# Output of a DFT surrogate for real and hypothetical materials (not calculations)

Formula, Symmetry, Functional, Product of resistivity and electron mean free path along the most favourable axis [×10⁻¹⁶ Ω m²]
orthorhombic Sc6Ru5Ge, "Immm, no. 71", ML-DFT-r2SCAN, 15.0
monoclinic Ca3NiIn3, "C2/m, no. 12", ML-DFT-r2SCAN, 11.3
orthorhombic BaRu2Ge3, "Cmcm, no. 63", ML-DFT-r2SCAN, 16.6
tetragonal Sr2Pd2In, "P4/mbm, no. 127", ML-DFT-r2SCAN, 18.9
orthorhombic In5Ir, "Cmmm, no. 65", ML-DFT-r2SCAN, 11.6
Y2NiSn4, Amm2, ML-DFT-r2SCAN, 16.3
monoclinic HfO4In5, "C2/m, no. 12", ML-DFT-r2SCAN, 17.7
tetragonal YMnGa6, "P4/mmm, no. 123", ML-DFT-r2SCAN, 14.6
monoclinic La8RuCu2, "C2/m, no. 12", ML-DFT-r2SCAN, 21.6
orthorhombic CoTaSe4, "Pmn2_1, no. 31", ML-r2SCAN+rVV10, 130
rhombohedral Mn10AgPtS14, "R3m, no. 160", ML-DFT-r2SCAN, 42.9
hexagonal CaCu15Sb3P3, "P6_3/mmc, no. 194", ML-DFT-r2SCAN, 20.9
trigonal ScNi3SbAsRh11, "P-3, no. 147", ML-DFT-r2SCAN, 14.9
tetragonal PdNi9Ge2, "P4/mmm, no. 123", ML-DFT-r2SCAN, 11.4
monoclinic YSc5As6, "C2/m, no. 12", ML-DFT-r2SCAN, 55.1
tetragonal Mn6Fe4Si6Tc3B14, "I4/mmm, no. 139", ML-DFT-r2SCAN, 22.3
Ga6Co12Sn15Pd5Rh, Imma, ML-DFT-r2SCAN, 19.6
trigonal LaZrGa, "P3m1, no. 156", ML-DFT-r2SCAN, 18.2
BaAuSn2P, I4mm, ML-DFT-r2SCAN, 19.4
orthorhombic Y2AgAl, "Pmma, no. 51", ML-DFT-r2SCAN, 16.8
orthorhombic Sc3HfN4, "Immm, no. 71", ML-DFT-r2SCAN, 16.0
monoclinic Rh6BiGe3Se2, "C2/m, no. 12", ML-r2SCAN+rVV10, 16.2
monoclinic Ni8PAs2, "C2/m, no. 12", ML-DFT-r2SCAN, 11.2
orthorhombic Ta3Mn, "Immm, no. 71", ML-DFT-r2SCAN, 7.1